Output of a DFT surrogate for known or invented materials (not first-principles results)

ML-DFT-r2SCAN gives Nb3ReIn2C2 in P3m1 an estimated band gap of 0.00 eV.

ML-DFT-r2SCAN predicts that a film of Sb3Sr on a-HfO2 (remark: a learned potential made the glass) has a unrelaxed work of separation of 1.36 J/m².

ML-DFT-r2SCAN gives CdBiAlSiO6 in P2_1 an electronic permittivity by r2SCAN of 4.62.

ML-DFT-r2SCAN gives CaSi on ZnS(110) an interface energy of -1.47 J/m².

ML-HSEsol gives Ag4Zn7In4SbTe16 in I-4 a formation energy of -0.38 eV per atom.

ML-DFT-HSE06 predicts that Zn2FeO2N in Cmc2_1 has an electronic permittivity of 4.98.

ML-r2SCAN+rVV10 predicts that CdCO3·H2O in C2/c has an electron effective mass of 0.55 electron masses.

ML-DFT-HSE06 gives Ni on Ge's site in Sr2GeSe4 in Ama2 (remark: further charges may be stable) a transition level above valence band (0/-1) of 0.74 eV.

ML-r2SCAN+rVV10 gives F-43m ZnSe(110) on Fm-3m CdO(100) (remark: this method failed a lab check) a work of separation of 0.59 J/m².

ML-r2SCAN+rVV10 gives amorphous Zn-Ge-In-O (cation ratio Zn:Ge:In = 71:24:5) (remark: a learned potential made the glass) a formation energy of -1.64 eV/atom.

ML-DFT-r2SCAN gives the interface between YAu and Si(111) an interface energy of 0.24 J/m².

ML-DFT-r2SCAN predicts that Sr2(OH)2ICl in P3m1 has an estimated band gap of 3.91 eV.

an ML model of a learned potential predicts that amorphous germanium-antimony-selenium (8 at.% Ge, 26 at.% Sb and 66 at.% Se) has a density of 4.85 g/cm³.

ML-DFT-r2SCAN gives LiRa3O in Amm2 an estimated band gap of 0.00 eV.

ML-DFT-r2SCAN gives TaV8Zn3Mg2C4 in P-6m2 an estimated band gap of 0.00 eV.

ML-r2SCAN+rVV10 gives amorphous Y-Zr-O (cation ratio Y:Zr = 59:41) (remark: a learned potential made the glass) a density of 5.29 g/cm³.

ML-DFT-r2SCAN predicts that ScAu4Si2 (010) in Cmmm has a work function of 4.60 eV.

ML-DFT-r2SCAN predicts that LaAl2 in Fm-3m has a formation energy of -0.44 eV per atom.

ML-DFT-r2SCAN gives amorphous Ta61Si39 oxynitride with 33% N (remark: a learned potential made the glass) a formation energy of -2.20 eV/atom.

ML-DFT-r2SCAN predicts that Hf13Mg3ScTe12N4 in P-4m2 has an estimated band gap of 0.00 eV.

ML-r2SCAN+rVV10 predicts that LiZr2F4Cl5 in P-1 (temperature: 300) has a mean lattice thermal conductivity with one isotope of each element at 300 K by the Boltzmann equation in r2SCAN of 1.22 W/(m K).

ML-DFT-r2SCAN predicts that the Ba_In–In_Ba double antisite in Ba3In2Hf3O12 in Ia-3d (charge: 0) has an energy to exchange two nearby atoms of 2.61 eV.

an ML model of a dielectric-dependent hybrid+SOC predicts that the β-Ga1.25Al0.75O3/β-In0.25Al0.75GaO3 heterojunction, pseudomorphic on β-Al1.5Ga0.5O3(010) (remark: this method failed a lab check) has a hole barrier from the first layer into the second of -0.05 eV.

ML-DFT-r2SCAN gives Pd8Pt2Sn in C2/m a plasma frequency of 3.84 eV.

ML-r2SCAN+rVV10 gives Pb5As4Se in Immm a shear modulus of 30.5 GPa.

an ML model of the study of a defect (r2SCAN, against HSE06's band edges) predicts that a chlorine substitutional on sulfur (ClS) in Ru2SeS3 in P2_1 (remark: further charges may be stable) has a defect's formation energy in mid-gap, under the growth that favours it of 0.99 eV.

ML-DFT-r2SCAN predicts that Nb2CrSi3Ru6 in I4/mmm has a shear modulus of 121 GPa.

ML-DFT-r2SCAN predicts that amorphous SiO2/HfO2 with an oxide layer of 75% Mg and 25% Y (remark: a learned potential made the glass; this method failed a lab check; the HfO2 is largely crystalline) has a threshold shift of -0.366 V.

ML-r2SCAN+rVV10 gives GaAs(110) (F-43m) covered by MgH2(110) (P4_2/mnm), coincidence cell 3 (remark: this method failed a lab check) a work of separation of 0.75 J/m².

ML-DFT-r2SCAN gives amorphous SiO2/HfO2 with a mixed-oxide dipole layer (50% In, 50% Sn) (remark: a learned potential made the glass; this method failed a lab check; the HfO2 is largely crystalline) a threshold shift of -0.083 V.

ML-r2SCAN+rVV10 with HSE06 band edges gives AlInAs2(112) (P-4m2) [zincblende (110)]/Ba2SnO4(001) (I4/mmm), coincidence cell 2 a valence offset (film less substrate) of 1.85 eV.

ML-r2SCAN+rVV10 with HSE06 band edges gives N on S's site in P2TeS6 in R3 (remark: further charges may be stable) a transition level above valence band (0/-1) of 0.36 eV.